Surrogate-model predictions (not first-principles results).

Si55Se45 glass (at.%) | ML-r2SCAN+rVV10 (remark: a learned potential made the glass) | energy of formation from the elements -0.19 eV/atom
(Al2O3)0.418(SiO2)0.582 glass | ML-r2SCAN+rVV10 (remark: a learned potential made the glass) | energy of formation from the elements -3.07 eV/atom
non-crystalline Zr26Ta24Fe22B28 (at.%) | ML-r2SCAN (remark: a learned potential made the glass) | energy of formation from the elements -0.14 eV/atom
amorphous Zr98Hf2 oxynitride with 50% N | ML-r2SCAN+rVV10 (remark: a learned potential made the glass) | energy of formation from the elements -2.62 eV/atom
amorphous Al43Ca37Zr20 oxide | ML-r2SCAN+rVV10 (remark: a learned potential made the glass) | energy of formation from the elements -3.36 eV/atom
(Ta2O5)0.408(Al2O3)0.258(ZrO2)0.333 glass | ML-r2SCAN+rVV10 (remark: a learned potential made the glass) | energy of formation from the elements -3.20 eV/atom
amorphous Hf67Zr22Y11 oxide | ML-r2SCAN+rVV10 (remark: a learned potential made the glass) | energy of formation from the elements -3.74 eV/atom
non-crystalline Co35Fe27Zr8B30 (at.%) | ML-r2SCAN (remark: a learned potential made the glass) | energy of formation from the elements -0.10 eV/atom
amorphous La64P26Ta10 oxide | ML-r2SCAN+rVV10 (remark: a learned potential made the glass) | energy of formation from the elements -3.43 eV/atom
Fe54H46 glass (at.%, mass density 2.133 g cm⁻³) | ML-r2SCAN+rVV10 (remark: a learned potential made the glass) | energy of formation from the elements 0.18 eV/atom
(BaO)0.86(HfO2)0.14 glass | ML-r2SCAN+rVV10 (remark: a learned potential made the glass) | energy of formation from the elements -3.03 eV/atom
amorphous Ta67Ti17Ge16 oxide | ML-r2SCAN+rVV10 (remark: a learned potential made the glass) | energy of formation from the elements -2.87 eV/atom
(ZnO)0.717(Al2O3)0.07(SiO2)0.139(SnO2)0.075 glass | ML-r2SCAN+rVV10 (remark: a learned potential made the glass) | energy of formation from the elements -2.05 eV/atom
(Nb2O5)0.575(ZrO2)0.333(Al2O3)0.092 glass | ML-r2SCAN+rVV10 (remark: a learned potential made the glass) | energy of formation from the elements -3.02 eV/atom
Ga16Ge13Se71 glass (at.%) | ML-r2SCAN+rVV10 (remark: a learned potential made the glass) | energy of formation from the elements -0.29 eV/atom
(ZrO2)0.74(PbO)0.26 glass | ML-r2SCAN+rVV10 (remark: a learned potential made the glass) | energy of formation from the elements -3.18 eV/atom
(SiO2)0.651(La2O3)0.205(ZrO2)0.145 glass | ML-r2SCAN+rVV10 (remark: a learned potential made the glass) | energy of formation from the elements -3.36 eV/atom
In68Ge25Te7 glass (at.%) | ML-r2SCAN+rVV10 (remark: a learned potential made the glass) | energy of formation from the elements 0.07 eV/atom
non-crystalline Ni82Al2P16 (at.%) | ML-r2SCAN (remark: a learned potential made the glass) | energy of formation from the elements -0.20 eV/atom
amorphous Sn79Hf21 oxide | ML-r2SCAN+rVV10 (remark: a learned potential made the glass) | energy of formation from the elements -2.14 eV/atom
non-crystalline Co77Ni4B19 (at.%) | ML-r2SCAN (remark: a learned potential made the glass) | energy of formation from the elements 0.04 eV/atom
amorphous Si93Al7 oxynitride with 77% N | ML-r2SCAN+rVV10 (remark: a learned potential made the glass) | energy of formation from the elements -1.45 eV/atom
(In2O3)0.676(Ta2O5)0.126(SiO2)0.198 glass | ML-r2SCAN+rVV10 (remark: a learned potential made the glass) | energy of formation from the elements -2.16 eV/atom
amorphous Si46As22Se32 | ML-r2SCAN+rVV10 (remark: a learned potential made the glass) | energy of formation from the elements -0.12 eV/atom
Ni26Si74 glass (at.%, mass density 2.161 g cm⁻³) | ML-r2SCAN+rVV10 (remark: a learned potential made the glass) | energy of formation from the elements 0.09 eV/atom
amorphous Si49Zr34In17 oxide | ML-r2SCAN+rVV10 (remark: a learned potential made the glass) | energy of formation from the elements -3.00 eV/atom
Si0.78Mg0.22O1.04N0.49 glass | ML-r2SCAN+rVV10 (remark: a learned potential made the glass) | energy of formation from the elements -2.30 eV/atom
(Ta2O5)0.942(SiO2)0.058 glass | ML-r2SCAN+rVV10 (remark: a learned potential made the glass) | energy of formation from the elements -3.02 eV/atom
Ti47Ge13Se40 glass (at.%) | ML-r2SCAN+rVV10 (remark: a learned potential made the glass) | energy of formation from the elements -0.84 eV/atom
In22Ag7As10Se61 glass (at.%) | ML-r2SCAN+rVV10 (remark: a learned potential made the glass) | energy of formation from the elements -0.32 eV/atom
amorphous Ga54Sb34Sn12 oxide | ML-r2SCAN+rVV10 (remark: a learned potential made the glass) | energy of formation from the elements -1.80 eV/atom
(Ta2O5)0.408(TiO2)0.423(ZrO2)0.169 glass | ML-r2SCAN+rVV10 (remark: a learned potential made the glass) | energy of formation from the elements -3.17 eV/atom